Surrogate-model predictions

{"formula": "monoclinic HfO2", "case": "complex of Nb substituting for Hf and substitutional Zr on the Hf sublattice", "xc": "estimated HSE06", "remark": "shallow levels aren't counted", "transition level above valence band (+1/0) [eV]": 3.75}
{"formula": "α-Al2O3", "case": "Cu interstitial paired with a single C atom replacing Al at nearest-neighbour distance", "xc": "ML-HSE06", "remark": "shallow levels aren't counted", "ε(-3/-4) referenced to the valence band edge [eV]": 7.27}
{"formula": "c-Si", "case": "C on Si's site next to Mo on Si's site", "xc": "ML-estimated HSE06", "remark": "shallow levels aren't counted", "+1/0 level, VBM-referenced [eV]": 0.54}